Estimated by a model fitted to DFT

orthorhombic Te2SO7(110) on an orthorhombic AlTaO4(001) substrate by estimated r2SCAN+rVV10 → ideal work of separation 0.72 J/m2
Pd(001) on NbB(010) (CrB structure) by estimated r2SCAN+rVV10 (remark: this method has passed no lab check, and failed one on pairs that react) → ideal work of separation 4.85 J/m2
orthorhombic PdGe(101) on an orthorhombic InGaN2(110) [wurtzite (10-10)] substrate by estimated r2SCAN+rVV10 (remark: this method failed a lab check: work of separation) → ideal work of separation 1.89 J/m2
Fm-3m Co(100) on I-42d AgAlTe2(110) by estimated r2SCAN+rVV10 (remark: this method failed a lab check: work of separation) → ideal work of separation 1.58 J/m2
hexagonal Ti(10-11) on a monoclinic Ta2O5(110) substrate by estimated r2SCAN+rVV10 (remark: this method failed a lab check: work of separation) → ideal work of separation 3.05 J/m2
Cmcm ZrSi2(001) on P-62m TaN(11-20) by estimated r2SCAN+rVV10 → ideal work of separation 2.5 J/m2
interface between Pb(001) and NaTaO3(001) by estimated r2SCAN+rVV10 (remark: this method failed a lab check: a work of adhesion's change between two substrates) → ideal work of separation 0.37 J/m2
F-43m ZnSe(111)B on F-43m AlAs(111)A by estimated r2SCAN+rVV10 → ideal work of separation 1.99 J/m2